## Ba₂VO₃Br [Pmmn, orthorhombic]
ML-r2SCAN+U shifted to the HSE06 gap results
direct absorption coefficient at 589 nm: 0.0 per μm

## Nb6H34B20N2O2 [P-1]
ML-r2SCAN+rVV10 shifted to the HSE06 gap results
direct absorption coefficient at 589 nm: 4.2 per μm

## CdZn₂S₃ [Cmc2₁, orthorhombic]
ML-r2SCAN shifted to the HSE06 gap results
direct absorption coefficient at 589 nm: 0.0 per μm

## CsTlBi₂O₂ [Amm2, orthorhombic]
ML-r2SCAN+rVV10 shifted to the HSE06 gap results
direct absorption coefficient at 589 nm: 11.5 per μm

## Fr2PbI2Cl2 [I4/mmm]
ML-r2SCAN+rVV10 shifted to the HSE06 gap results
direct absorption coefficient at 589 nm: 0.0 per μm

## KY4Cu4Ag3F24 [P-1]
ML-r2SCAN+U shifted to the HSE06 gap results
direct absorption coefficient at 589 nm: 0.0 per μm

## Ca5Co2MnO8 [P1]
ML-r2SCAN+U shifted to the HSE06 gap results
direct absorption coefficient at 589 nm: 0.0 per μm

## NaNiSbO₄ [R-3, rhombohedral]
ML-r2SCAN+U shifted to the HSE06 gap results
direct absorption coefficient at 589 nm: 0.0 per μm

## Na₂MgHfO₄ [P2/m, monoclinic]
ML-r2SCAN shifted to the HSE06 gap results
direct absorption coefficient at 589 nm: 0.0 per μm

## Hg₂TeO₄ [Pna2₁, orthorhombic]
ML-r2SCAN+U shifted to the HSE06 gap results
direct absorption coefficient at 589 nm: 0.0 per μm

## Li₈Th₃ZrTe₁₂ [C2, monoclinic]
ML-r2SCAN+rVV10 shifted to the HSE06 gap results
direct absorption coefficient at 589 nm: 4.2 per μm

## C₅H₁₂N₂S [C2/c, monoclinic]
ML-r2SCAN+rVV10 shifted to the HSE06 gap results
direct absorption coefficient at 589 nm: 0.0 per μm

## Cs₃Na₃NbP₃O [P2₁3, cubic]
ML-r2SCAN+rVV10 shifted to the HSE06 gap results
direct absorption coefficient at 589 nm: 0.0 per μm

## Cs₂VSeS₂ [C2/m, monoclinic]
ML-r2SCAN+rVV10 shifted to the HSE06 gap results
direct absorption coefficient at 589 nm: 0.1 per μm

## Au₃Sn₅P₆ [I-43m, cubic]
ML-r2SCAN+rVV10 shifted to the HSE06 gap results
direct absorption coefficient at 589 nm: 46.0 per μm

## BaCo₄InO₇ [P1, triclinic]
ML-r2SCAN+U shifted to the HSE06 gap results
direct absorption coefficient at 589 nm: 3.7 per μm